Values estimated by a neural network for materials that may not exist (not first-principles results):

compound, symmetry, case, theory, remark, E_vac − E_VBM [eV]
ordered Hf₀.₅Ti₀.₅TaAl₀.₅Ga₀.₅N₄, "R-3m, No. 166", (01-18)-oriented surface, ML-r²SCAN, -, 5.13
Al₆ZnSiAs₈, "F-43m, No. 216", (110)-oriented surface, ML-r²SCAN, -, 5.42
Al₄Y₂O₉, "Ia-3, No. 206", (111)-oriented surface, ML-r2SCAN+rVV10, -, 6.36
BeGeN₂, "I-42d, No. 122", (110)-oriented surface, ML-r²SCAN, -, 6.22
Cu₃GdO₃, "Pnna, No. 52", (110)-oriented surface, ML-r2SCAN+U+rVV10, -, 4.71
HgBe₃Ho₄Te₁₆, "P4/nbm, No. 125", (001)-oriented surface, ML-r2SCAN+rVV10, 4f levels left out, 5.10
Gd₂RaO₄, "Pnma, No. 62", (001)-oriented surface, ML-r²SCAN, -, 4.44
PdZnMgF₆, "P-31c, No. 163", (0001)-oriented surface, ML-r²SCAN, -, 7.62
dirubidium oxide, "Fm-3m, No. 225", (111)-oriented surface, ML-r2SCAN+rVV10, -, 1.71
WCaSr₂O₆, "I4/m, No. 87", (121)-oriented surface, ML-r²SCAN, -, 5.59
BaSr2O3, P-3m1, (0001) surface, ML-r²SCAN, -, 2.44
In2Fe4O9, P1, (100) surface, ML-r²SCAN, -, 5.52